These calculated values have been blurred a little, so none is exact

m-HfO2, single Hf vacancy adjacent to Sn on the Hf sublattice by approximate HSE06 (remark: Sn_Hf–v_Hf(-4) may not be converged; Sn_Hf–v_Hf can rearrange into a lower defect; v_Hf(-4) may not be converged) => binding energy for E_F pinned at mid-gap 0.02 eV
4H-SiC, nearest-neighbor pair of P at a Si site and B on the Si site by approximate HSE06 => neutral binding energy 2.61 eV
B4 ZnO, Si_Zn substitutional defect and substitutional F on the O site side by side by approximate HSE06 => binding energy (positive if they attract) (F_O(+1) + Si_Zn(+2) → F_O–Si_Zn(+3)) -1.77 eV
wurtzite AlN, nearest-neighbour configuration of the Li-on-Al substitution and O occupying one N site by approximate HSE06 => charge transition level (+1/0) below the conduction band minimum 4.83 eV
In2O3 [Ia-3], interstitially diffusing Ga in the +3 charge state, bixbyite by approximate r2SCAN => activation energy for migration (in all three dimensions) 1.03 eV
h-BN [P63/mmc], B on the N site by approximate HSE06 (remark: B_N(+1) may not be converged) => thermodynamic charge transition level (+1/0) from the valence band 0.46 eV
C [Fd-3m], B-on-C substitution and the O-on-C substitution side by side by approximate HSE06 => -1/-2 level below the conduction band minimum 0.31 eV
beta-Si3N4 [P63/m], complex of the N vacancy and substitutional B on the Si site at nearest-neighbour separation by approximate HSE06 (remark: B_Si–v_N(-2) has rearranged away from the named sites) => binding energy (positive if they attract) (B_Si(-1) + v_N(-1) → B_Si–v_N(-2)) -0.93 eV
rhombohedral perovskite LaAlO3, F_O-N_O pair by approximate HSE06 (remark: the host may rearrange around F_O–N_O(+2)) => transition level for +2/+1 relative to the VBM 1.12 eV
Ga2O3 [C2/m], N migration by the vacancy mechanism, β-phase, on O's site, paired with a vacancy of O, charge -1 by approximate r2SCAN => kinetic barrier to long-range diffusion (along [0 1 0]) 4.25 eV
monoclinic ZrO2, H_i defect in the first coordination shell of H at an interstitial site by approximate HSE06 => binding energy of the pair in charge state +2 -0.42 eV
cubic BAs [F-43m], one C atom in place of a host As atom adjacent to substitutional As on the B site by approximate HSE06 (remark: As_B–C_As(0) can rearrange into a lower defect; As_B–C_As can rearrange into a lower defect) => transition level below conduction band (0/-1) -0.68 eV
CaF2 [Fm-3m], oxygen replacing a fluorine atom beside lanthanum at a calcium site by approximate HSE06 (remark: the host may rearrange around La_Ca–O_F(+2)) => distance of the +2/+1 level below the conduction band 7.41 eV
quartz-type GeO2, B atom at an interstitial site in the +1 charge state by approximate r2SCAN => activation energy for migration (in all three dimensions) 3.1 eV
SnO, interstitially diffusing Cr [+1], tetragonal, unpaired electrons: 3 by approximate r2SCAN (remark: If the spin changes on the way, to 5 unpaired electrons, the barrier in r2SCAN could be as low as 1.24 eV; If the spin changes on the way, to 5 unpaired electrons, the barrier in HSE06 could be as low as 1.06 eV) => migration barrier (within the (0 0 1) plane) 1.77 eV
wurtzite GaN, nearest-neighbour configuration of O substituting for N and Fe at a site normally held by Ga by approximate HSE06 => thermodynamic +1/0 level above the valence band 2.06 eV
zinc-blende GaAs, As on Ga's site next to Be on Ga's site by approximate HSE06 => binding energy (positive if they attract) (between neutral defects) 0.86 eV
rutile SnO2, interstitial F atom, q = +1 by approximate r2SCAN => kinetic barrier to long-range diffusion (along [1 1 0]) 1.72 eV
Al2O3, Y on the Al site paired with a Al vacancy in charge state -3, corundum by approximate r2SCAN => migration barrier (in all three dimensions) 2.55 eV
α-quartz SiO2, 1NN complex of a single Ge atom replacing Si with an empty O lattice site by approximate HSE06 (remark: the host may rearrange around Ge_Si–v_O(-2)) => binding energy associated with Ge_Si(-1) + v_O(-1) → Ge_Si–v_O(-2) 1.96 eV
wurtzite BeO, H interstitial next to a single Li atom replacing Be by approximate HSE06 => binding energy (Fermi level at the valence band's top) 0.13 eV
silicon, C occupying one Si site immediately neighbouring the Cl_i defect by approximate HSE06 => binding energy for C_Si(0) + Cl_i(0) + e⁻ → C_Si–Cl_i(-1) 0.45 eV
In0.5Ga0.5As, with In and Ga in alternate (001) planes (the real alloy is mostly random), S on As's site next to S on As's site by approximate HSE06 => binding energy for all-neutral constituents 0.11 eV
HfZrO4, Au in interstitial configuration carrying total charge +3, ordered ferroelectric by approximate r2SCAN (remark: r2SCAN's barrier changed by +0.33 eV from the smaller supercell to the larger, so it may not be converged in the cell's size) => kinetic barrier to long-range diffusion (along [1 0 0]) 1.69 eV